Values estimated by a neural network for known or invented materials (not calculations)

Within ML-r²SCAN with hybrid band edges, amorphous Y0.9Sc0.1O1.5 on 4H-SiC (remark: a learned potential made the glass; this method failed a lab check) is found to have a conduction-band offset ΔE_c (Y0.9Sc0.1O1.5 relative to 4H-SiC) of -0.06 eV.
Within ML-r²SCAN with hybrid band edges, an a-Zr0.6Si0.4O2 gate dielectric on GaSb (remark: a learned potential made the glass; this method failed a lab check) is found to have a conduction-band offset ΔE_c (Zr0.6Si0.4O2 relative to GaSb) of 2.37 eV.
amorphous Ti0.7Hf0.3O1.71N0.19 on GaN was studied in ML-r²SCAN with hybrid band edges (remark: a learned potential made the glass; this method failed a lab check), where its conduction-band offset ΔE_c (Ti0.7Hf0.3O1.71N0.19 relative to GaN) equals 0.59 eV.
Within ML-r²SCAN with hybrid band edges, amorphous Si0.6Al0.4O1.54N0.17 on monolayer WSe2 (remark: a learned potential made the glass; this method failed a lab check) is found to have a conduction-band offset ΔE_c (Si0.6Al0.4O1.54N0.17 relative to WSe2) of 1.79 eV.
an a-AlO0.6P0.6 gate dielectric on WSe2 monolayer was studied in ML-r²SCAN with hybrid band edges (remark: a learned potential made the glass; this method failed a lab check), where its conduction-band offset ΔE_c (Al1O0.6P0.6 relative to WSe2) equals 0.86 eV.
an a-Hf0.8Ho0.2O1.63N0.18 gate dielectric on 4H-SiC was studied in ML-r²SCAN with hybrid band edges (remark: a learned potential made the glass; this method failed a lab check; 4f levels left out), where its conduction-band offset ΔE_c (Hf0.8Ho0.2O1.63N0.18 relative to 4H-SiC) equals 0.53 eV.
Within ML-r²SCAN with hybrid band edges, an a-B0.7Si0.3ON0.43 gate dielectric on GaN (remark: a learned potential made the glass; this method failed a lab check) is found to have a conduction-band offset ΔE_c (B0.7Si0.3O1N0.43 relative to GaN) of 4.13 eV.
Within ML-r²SCAN with hybrid band edges, amorphous Hf0.8Y0.2O1.9 on GaSb (remark: a learned potential made the glass; this method failed a lab check) is found to have a conduction-band offset ΔE_c (Hf0.8Y0.2O1.9 relative to GaSb) of 2.32 eV.
an a-Hf2Sn2O7 gate dielectric on GaN was studied in ML-r²SCAN with hybrid band edges (remark: a learned potential made the glass; this method failed a lab check), where its conduction-band offset ΔE_c (Hf2Sn2O7 relative to GaN) equals 0.01 eV.
an a-Zr0.7Zn0.3O1.7 gate dielectric on 4H-SiC was studied in ML-r²SCAN with hybrid band edges (remark: a learned potential made the glass; this method failed a lab check), where its conduction-band offset ΔE_c (Zr0.7Zn0.3O1.7 relative to 4H-SiC) equals 0.28 eV.
Within ML-r²SCAN with hybrid band edges, amorphous Ti0.7B0.3O1.59N0.18 on Si3Ge (remark: a learned potential made the glass; this method failed a lab check) is found to have a conduction-band offset ΔE_c (Ti0.7B0.3O1.59N0.18 relative to Si3Ge) of 0.46 eV.
an a-Pr0.8Hf0.2O1.6 gate dielectric on InP was studied in ML-r²SCAN with hybrid band edges (remark: a learned potential made the glass; this method failed a lab check; 4f levels left out), where its conduction-band offset ΔE_c (Pr0.8Hf0.2O1.6 relative to InP) equals 2.46 eV.
an a-Si0.8Ba0.2O1.8 gate dielectric on GaAs was studied in ML-r²SCAN with hybrid band edges (remark: a learned potential made the glass; this method failed a lab check), where its conduction-band offset ΔE_c (Si0.8Ba0.2O1.8 relative to GaAs) equals 3.01 eV.
amorphous RaTiO3 on 4H-SiC was studied in ML-r²SCAN with hybrid band edges (remark: a learned potential made the glass; this method failed a lab check), where its conduction-band offset ΔE_c (RaTiO3 relative to 4H-SiC) equals 0.36 eV.
amorphous Ta0.7Zr0.3O2.35 on GaN was studied in ML-r²SCAN with hybrid band edges (remark: a learned potential made the glass; this method failed a lab check), where its conduction-band offset ΔE_c (Ta0.7Zr0.3O2.35 relative to GaN) equals 1.31 eV.
amorphous Sc0.9Lu0.1O1.95 on Si was studied in ML-r²SCAN with hybrid band edges (remark: a learned potential made the glass; this method failed a lab check), where its conduction-band offset ΔE_c (Sc0.9Lu0.1O1.95 relative to Si) equals 1.50 eV.
an a-Al0.6Zr0.4O1.03N0.44 gate dielectric on GaN was studied in ML-r²SCAN with hybrid band edges (remark: a learned potential made the glass; this method failed a lab check), where its conduction-band offset ΔE_c (Al0.6Zr0.4O1.03N0.44 relative to GaN) equals 1.33 eV.
amorphous Ba2Nd2O5 on Ga2AsP was studied in ML-r²SCAN with hybrid band edges (remark: a learned potential made the glass; this method failed a lab check; 4f levels left out), where its conduction-band offset ΔE_c (Ba2Nd2O5 relative to Ga2AsP) equals 0.97 eV.
an a-P0.9B0.1O2.4 gate dielectric on InGaAs2 was studied in ML-r²SCAN with hybrid band edges (remark: a learned potential made the glass; this method failed a lab check), where its conduction-band offset ΔE_c (P0.9B0.1O2.4 relative to InGaAs2) equals 4.89 eV.
Within ML-r²SCAN with hybrid band edges, an a-InO1.09N0.27 gate dielectric on 4H-SiC (remark: a learned potential made the glass; this method failed a lab check) is found to have a conduction-band offset ΔE_c (In1O1.09N0.27 relative to 4H-SiC) of -1.85 eV.
an a-Al0.6Ti0.4O1.46N0.16 gate dielectric on 4H-SiC was studied in ML-r²SCAN with hybrid band edges (remark: a learned potential made the glass; this method failed a lab check), where its conduction-band offset ΔE_c (Al0.6Ti0.4O1.46N0.16 relative to 4H-SiC) equals -0.05 eV.
amorphous Ba0.5Zr0.5O1.29N0.14 on GaN was studied in ML-r²SCAN with hybrid band edges (remark: a learned potential made the glass; this method failed a lab check), where its conduction-band offset ΔE_c (Ba0.5Zr0.5O1.29N0.14 relative to GaN) equals 1.53 eV.
Within ML-r²SCAN with hybrid band edges, an a-Ba0.8Er0.2O1.1 gate dielectric on Ge (remark: a learned potential made the glass; this method failed a lab check; 4f levels left out) is found to have a conduction-band offset ΔE_c (Ba0.8Er0.2O1.1 relative to Ge) of 1.84 eV.
Within ML-r²SCAN with hybrid band edges, an a-B0.7La0.3O1.5 gate dielectric on 4H-SiC (remark: a learned potential made the glass; this method failed a lab check) is found to have a conduction-band offset ΔE_c (B0.7La0.3O1.5 relative to 4H-SiC) of 2.16 eV.